1. AgBHg2S4 in Pmn21, bromine interstitial defect (Br_i): an ML model of the study of a defect (r²SCAN+rVV10, against HSE06's band edges) (remark: further charges may be stable) E_form (mid-gap Fermi level, growth conditions favoring the defect) 2.2 eV
2. Sc2Se3(001)/Na2S5(110) interface: ML-r²SCAN+rVV10 (remark: this method failed a lab check) W_sep 0.4 J/m2
3. Si0.72B0.11Al0.1La0.07O0.798N0.708 glass: ML-DFT (r2SCAN) (remark: a learned potential made the glass) DC dielectric constant 8
4. Heusler InPt2Sc: ML-DFT (r2SCAN) intrinsic resistivity at 300 K 18 μΩ cm
5. Si0.9Al0.1O0.355N1.064 glass: ML-r²SCAN+rVV10 (remark: a learned potential made the glass) energy of formation from the elements -1.5 eV atom⁻¹
6. In2Te3 in R-3m, (0001) surface: ML-RPBE *CO adsorption energy ΔE from RPBE 0.0 eV
7. CdSe/AlAs0.75Sb0.25 on Zn0.125Cd0.875Se(001): ML-HSE06 + spin-orbit coupling (remark: this method failed a lab check) conduction band offset ΔEc (positive if lower in CdSe) 0.8 eV
8. B8CuDy2O16 in P21/c: ML-DFT (r2SCAN) electron effective mass 34 m_0